Surrogate-model predictions

Formula  Space group  Case  Functional  Remark  Result
AlAs  F-43m  diffusing Ge interstitials in the +2 charge state, zinc-blende  ML-predicted r2SCAN  -  kinetic barrier to long-range diffusion 1.35 eV
wurtzite GaN  -  Cr(i), q = +2  ML-r2SCAN  -  diffusion barrier 1.36 eV
HfO2  Pca21  1NN complex of an extra Co atom between lattice sites with Ti at a site normally held by Hf  estimated HSE06  -  complex binding energy for total charge +4 0.33 eV
θ-Al2O3  -  Li interstitial paired with a N interstitial  ML-predicted HSE06  shallow levels aren't counted  ε(+2/+1) referenced to the valence band edge 1.67 eV
wurtzite AlN  -  B_Al-Fe_Al pair  ML-HSE06  -  complex binding energy for total charge -1 0.24 eV
4H-SiC  -  C vacancy with the Te_C substitutional defect as its nearest neighbour  ML-estimated HSE06  shallow levels aren't counted  +4/+3 charge-state transition energy above the VBM 0.51 eV
bixbyite Y2O3  -  Lu on Y's site next to a vacancy of O  ML-HSE06  -  stabilization energy of the pair in Lu_Y(0) + v_O(+1) → Lu_Y–v_O(+1) 0.07 eV
Hf0.5Zr0.5O2 in hafnia's polar orthorhombic form, with Hf and Zr in alternate (001) planes  -  substitutional Mg on the Hf sublattice next to an extra, interstitial H atom  estimated HSE06  -  binding energy (positive if they attract) (Mg_Hf(+1) + H_i(+1) → Mg_Hf–H_i(+2)) 0.37 eV
β-Ga2O3  C2/m  extra, interstitial cobalt atom next to interstitial hydrogen  ML-estimated HSE06  shallow levels aren't counted  ε(+3/+2) above the valence band maximum 2.08 eV
argutite (GeO2)  -  C-on-Ge substitution as a nearest neighbour of one Al atom in place of a host Ge atom  surrogate HSE06  shallow levels aren't counted  transition level above valence band (+1/0) 0.22 eV
c-BN  -  Co_i-Fe_i complex  ML-estimated HSE06  shallow levels aren't counted  ε(0/-1) − E_V 5.2 eV
alpha-quartz SiO2  P3221  Fe_i interstitial paired with a H_i interstitial  ML-predicted HSE06  -  pair binding energy for a Fermi level at the valence band's top -1.9 eV
Mo  Im-3m  Cl(Mo) diffusing via V(Mo), bcc  ML-predicted r2SCAN  -  hopping barrier for long-range diffusion 1.43 eV
cubic Sc2O3  Ia-3  Se on the O sublattice paired with a single Ga atom replacing Sc at nearest-neighbour distance  ML-predicted HSE06  shallow levels aren't counted  +4/+2 level relative to the VBM 0.79 eV
SiGe, ordered as zinc blende (the real alloy is random)  -  first-neighbour pair formed by Bi substituting for Ge and one B atom in place of a host Ge atom  estimated HSE06  -  binding energy associated with B_Ge(-1) + Bi_Ge(+1) → B_Ge–Bi_Ge(0) 0.37 eV
fluorite CaF2  -  Mg_Ca substitution next to interstitial chlorine  ML-predicted HSE06  -  binding energy (positive if they attract) (Mg_Ca(0) + Cl_i(+1) → Mg_Ca–Cl_i(+1)) 0.57 eV
zinc-blende GaAs  -  Sn substituting for Ga as a nearest neighbour of interstitial Co  surrogate HSE06  -  binding energy (positive if they attract) (Sn_Ga(+1) + Co_i(+1) + 2 e⁻ → Sn_Ga–Co_i(0)) -0.15 eV
BeO  P63mc  Ge(i), q = 0, wurtzite  ML-r2SCAN  -  activation energy for migration 0.92 eV
orthorhombic Si2N2O  -  Cd on Si's site next to interstitial Cu  ML-predicted HSE06  -  fixed-charge binding energy for Cd_Si(-2) + Cu_i(+1) → Cd_Si–Cu_i(-1) 2.18 eV
ZnTe  -  Si on interstitial sites, q = 0, zinc-blende  ML-r2SCAN  -  energy barrier for diffusion (excluding formation) 0.55 eV
m-ZrO2  -  first-neighbour pair formed by Re occupying one Zr site and Sr substituting for Zr  ML-estimated HSE06  -  binding energy (attraction positive) for Re_Zr(+3) + Sr_Zr(0) → Re_Zr–Sr_Zr(+3) 0.25 eV
rutile TiO2  -  As_O-Lu_Ti complex  estimated HSE06  -  neutral-state association energy 1.79 eV
orthorhombic NiSi  -  vacancy-assisted Lu on Si sites (with V_Si)  ML-estimated r2SCAN  -  activation energy for migration 2.1 eV
periclase (MgO)  -  first-neighbour pair formed by Na substituting for Mg and S on the O sublattice  estimated HSE06  -  fixed-charge binding energy (q = -1) 0.05 eV